{"formula": "Mo6AgTe6 homobilayer", "xc": "ML-r²SCAN+rVV10", "remark": "this method failed a lab check", "work of separation W_sep [J/m²]": 0.348}